Ce2Co3Si5 (space group Ibam); ML-r²SCAN; shear elastic modulus 87 GPa
Ba3Zr3Sn2O13 (space group Cm); ML-r2SCAN, without spin-orbit coupling, over all directions; electron effective mass 0.5 m_e
YTi2NbSiC3 (space group P63mc); ML-r²SCAN; estimated band gap 0.0 eV
amorphous (Lu2O3)0.39(Ta2O5)0.305(HfO2)0.305; ML-r2SCAN+rVV10 (remark: a learned potential made the glass); tensile modulus 117 GPa
Cs3InSb2 (space group Immm); ML-HSE06; estimated band gap 1.2 eV
Sr3Ga9Sb7As7P11 (space group P63/m); ML-HSE06; estimated band gap 0.9 eV
tetragonal MoO2(101) deposited on tetragonal MoB(001); ML-r2SCAN+rVV10 (remark: this method failed a lab check); work of separation per unit area 3.5 J/m2
SrWO4 (space group I41/a), vacancy-mediated Sr self-diffusion, ion charge: 2, path: the easiest; ML-HSE06 on a learned potential's paths; activation barrier for hopping 1.8 eV
NbIr3 deposited on c-BN(001); ML-r²SCAN; interface energy E_int 4.5 J/m2
Sn2Ge3O8 (space group Cmmm); ML-r2SCAN+U; effective mass of holes 1.1 m_e
SrAg3GaSe4 (space group Pnma), vacancy-mediated Ag self-diffusion, ion charge: 2, path: the easiest; ML-r2SCAN on a learned potential's paths; activation barrier for hopping 0.3 eV
P63/mmc Pt2B(0001) on Pnma GeSe(100); ML-r2SCAN+rVV10 with HSE06 band edges (remark: this method failed a lab check); Φ_Bn 0.6 eV
SrAg2S2 (space group P-3m1); ML-r²SCAN; r2SCAN high-frequency relative permittivity 6.2
ErAu deposited on Ge(001); ML-r2SCAN with HSE06 band edges (remark: this method failed a lab check; 4f levels left out); Φ_Bn 0.2 eV
junction between GaSb0.8125As0.1875 and In0.5625Al0.4375As0.5625P0.4375, (001) orientation, at the in-plane lattice constant of InP; ML-HSE06+SOC (remark: this method failed a lab check); conduction band lineup (second layer measured from the first layer) -0.1 eV
Sr2Mg4Be3O9 (space group P21), at 300 K; ML-r²SCAN; lattice thermal conductivity κ_pure of isotopically pure material 4 W/(m·K)